Surrogate-model predictions

When the Au (111)/LaSF (001) interface is calculated with ML-predicted r²SCAN+rVV10 (remark: this method failed a lab check: work of separation), the work of separation W_sep is 0.78 J m-2.

When the Ge (110)/AlGaAs2 (100) [zincblende (110)] interface is calculated with ML-predicted r²SCAN+rVV10, the work of separation W_sep is 2.14 J m-2.

When the SrHfO3 (001)/Ga2AsP (100) [zincblende (110)] interface is calculated with ML-predicted r²SCAN+rVV10, the work of separation W_sep is 1.27 J m-2.

When the ErAs (100)/NbSi2 (0001) interface is calculated with ML-predicted r²SCAN+rVV10, the work of separation W_sep is 1.89 J m-2.